Machine-learning estimates for real and hypothetical materials (not first-principles results):

We ran ML-HSE06, on the structure from r2SCANh on monoclinic Zn3Ti4Te3O20 (No. 13) and found that its high-frequency dielectric constant (HSE06) is 4.33.
We ran ML-r2SCAN and HSE06 on tetragonal Sr2Cr2SiGeO12 (No. 96) and found that its ε_∞ is 3.40.
We ran ML-DFT-r2SCAN on SrCa8ZnF20 (I4/m) and found that its ε_∞ is 2.22.
We ran ML-DFT-HSE06 on monoclinic BeAl3Zn2B3O12 (No. 4) and found that its ε_∞ is 2.94.
We ran ML-DFT-HSE06 on rhombohedral BeGeO3 (No. 167) and found that its ε_∞ is 3.66.
When hexagonal La3NiGaS7 (No. 173) is calculated with ML-r2SCAN and HSE06, the ε_∞ is 6.20.
When monoclinic CsCr5S8 (No. 12) is calculated with ML-r2SCAN and HSE06, the ε_∞ is 7.62.
We ran ML-DFT-HSE06 on orthorhombic Ba6SrCo8CuO24 (No. 25) and found that its ε_∞ is 5.42.
When monoclinic LaY3S6 (No. 11) is calculated with ML-DFT-r2SCAN, the ε_∞ is 6.20.
When triclinic Y4Te2H13C11SeN7 (No. 1) is calculated with ML-r2SCAN and r2SCAN+rVV10, the ε_∞ is 3.89.
We ran ML-DFT-r2SCAN on monoclinic BaAg2SiTe2S2 (No. 5) and found that its ε_elec from r2SCAN is 6.94.
When orthorhombic Nb3ZnBi7Cl4O17 (No. 33) is calculated with ML-DFT-r2SCAN, the ε_elec from r2SCAN is 5.43.
We ran ML-DFT-r2SCAN on monoclinic SrCa2Ag2F8 (No. 11) and found that its ε_∞ is 2.49.
When KAgLaNbO5 (P4/nmm) is calculated with ML-DFT-r2SCAN, the ε_∞ is 4.05.
We ran ML-DFT-HSE06 on monoclinic RaAcAgTe3 (No. 11) and found that its ε_∞ is 6.60.
When cubic CoSc2O4 (No. 227) is calculated with ML-DFT-HSE06, the ε_∞ is 4.00.
When cubic CaZn3Se4 (No. 215) is calculated with ML-DFT-r2SCAN, the ε_elec from r2SCAN is 5.72.
When monoclinic KAuCl4 (No. 14) is calculated with ML-DFT-HSE06, the ε_∞ is 3.23.
When tetragonal SrCaMn2O6 (No. 121) is calculated with ML-HSE06, on the structure from r2SCAN+U, the ε_∞ is 6.98.
When CsGaCl4 (Pnma) is calculated with ML-DFT-HSE06, the ε_∞ is 2.50.
When monoclinic Pt3SeS2 (No. 11) is calculated with ML-r2SCAN and r2SCAN+rVV10, the ε_∞ is 14.0.
When Mg2MnAsO6 (P1) is calculated with ML-DFT-HSE06, the ε_∞ is 4.00.
When tetragonal PbTiO4 (No. 109) is calculated with ML-DFT-r2SCAN, the ε_∞ is 6.42.
We ran ML-DFT-HSE06 on ZnAmCrTiO6 (Pc) and found that its ε_∞ is 5.30.
When tetragonal Be2GaPN4 (No. 82) is calculated with ML-DFT-r2SCAN, the ε_∞ is 4.58.
When Sn2BrF3 (P213) is calculated with ML-DFT-HSE06, the ε_∞ is 3.88.
When monoclinic MnGe3O7 (No. 9) is calculated with ML-DFT-HSE06, the ε_∞ is 3.53.
When tetragonal ScCdGa3SiN6 (No. 115) is calculated with ML-DFT-r2SCAN, the ε_elec from r2SCAN is 5.65.
We ran ML-DFT-HSE06 on SmGd3In9Co3O24 (R3m) and found that its ε_∞ is 4.34.
When monoclinic Sr2CdMoO6 (No. 14) is calculated with ML-DFT-HSE06, the ε_∞ is 4.43.
When Cs2Zn(SeO3)2 (R-3m) is calculated with ML-DFT-r2SCAN, the ε_∞ is 3.17.
When tetragonal Ra3P2S7 (No. 139) is calculated with ML-r2SCAN and r2SCAN+rVV10, the ε_∞ is 4.86.